Properties predicted by machine learning for real and hypothetical materials (not first-principles results):

ML-r2SCAN+rVV10 on a learned potential's paths run on hexagonal ErRbS₂ [No. 194], sulfur interstitial migration, path: the easiest finished: migration energy ΔEm = 0.39 eV
ML-r2SCAN meta-GGA run on amorphous CaMoZr alloy (atomic ratio Ca:Mo:Zr = 50:36:14) (remark: a learned potential made the glass; the modulus is about 15% above a fully relaxed glass's) finished: Young's modulus of elasticity = 30.2 GPa
ML-r2SCAN meta-GGA run on AlTi₂N MAX phase finished: electrical resistivity at 300 K = 18.5 μΩ cm
ML-HSE06 hybrid DFT run on NiGe5As4 [I-4] finished: predicted electronic band gap = 0.00 eV
ML-r2SCAN meta-GGA run on orthorhombic TiTh₂Se [No. 63], point defect V_Th×, Th-rich finished: formation energy E_f = 2.10 eV
ML-r2SCAN+U+rVV10 run on CoCl2 [P-3m1], at 300 K finished: lattice thermal conductivity without isotope scattering = 6.0 W/mK
ML-r2SCAN meta-GGA run on monoclinic MgBe₂N₂ [No. 14], (010) surface finished: E_vac − E_VBM = 4.46 eV
ML-DFT-LDA run on orthorhombic SrGa₆Fe₉Si₂Au [No. 69], (001) surface finished: vacuum work function = 3.05 eV
ML-r2SCAN meta-GGA run on cubic ordered KSr₀.₅Ca₀.₅F₃ [No. 225] finished: conduction-band effective mass = 0.54 m₀
ML-r2SCAN+rVV10 run on tetragonal BiHgSrNa [No. 139] finished: formation energy per atom = -0.68 eV per atom
ML-r2SCAN meta-GGA run on Hf3Zr3SnPtO16 [R3m] finished: formation energy per atom = -3.09 eV per atom
ML-r2SCAN meta-GGA run on Rh, dilute Ir impurity finished: heat of solution with respect to the pure elemental solute = -0.02 eV
ML-r2SCAN+rVV10 with HSE06 band edges run on MgI₂(0001) deposited on Pr₂O₂Se(0001) (remark: 4f levels left out) finished: Ev(MgI₂) - Ev(Pr₂O₂Se) = -2.19 eV
ML-HSE06 + SOC run on In₀.₁₂₅Al₀.₆₂₅Ga₀.₂₅As₀.₄₃₇₅P₀.₅₆₂₅–InGaP (62.5% In) heterointerface, pseudomorphic on GaAs(001) (remark: this method failed a lab check) finished: Ec(In₀.₆₂₅Ga₀.₃₇₅P) - Ec(In₀.₁₂₅Al₀.₆₂₅Ga₀.₂₅As₀.₄₃₇₅P₀.₅₆₂₅) = -0.08 eV
ML-r2SCAN meta-GGA run on FePt2Cu3 [Fddd] finished: compression modulus = 198 GPa
ML-r2SCAN, quasi-harmonic to first order run on triclinic WCdLiF₈ [No. 2] finished: r²SCAN orientation-averaged coefficient of linear thermal expansion at 300 K = 25.8 10⁻⁶/K
ML-r2SCAN+rVV10 run on BaSnO₃(110) with a Ca(111) overlayer, lattice match 2 (remark: this method failed a lab check) finished: interfacial work of separation = 3.48 J m⁻²
ML-r2SCAN+rVV10 with HSE06 band edges run on Td-MoTe₂–1L-PtTe₂ interface (remark: this method failed a lab check) finished: ΦBn = 0.85 eV
ML-HSE06 hybrid DFT run on tetragonal CsNLi₄O [No. 87] finished: predicted electronic band gap = 2.36 eV
ML-r2SCAN meta-GGA run on triclinic Mg₂Li₃SbO₆ [No. 1] (remark: without LO-TO splitting) finished: highest-frequency Γ mode without LO–TO splitting = 673 cm-1
ML-r2SCAN meta-GGA run on triclinic Fe₈B₁₅C [No. 1], (1̄11) surface finished: E_surf = 2.08 J m⁻²
ML-r2SCAN+rVV10 run on two-layer bismuth (remark: this method failed a lab check) finished: work of adhesion = 0.374 J m⁻²
ML-r2SCAN with HSE06 band edges run on Ca on β-Ga₂O₃(010) (remark: this method failed a lab check) finished: ΦBn = 0.08 eV
an ML model of the study of a defect (r2SCAN, against HSE06's band edges) run on BP [F-43m], Ni on B's site (remark: further charges may be stable) finished: mid-gap defect formation energy in the most favourable chemical-potential limit = 2.67 eV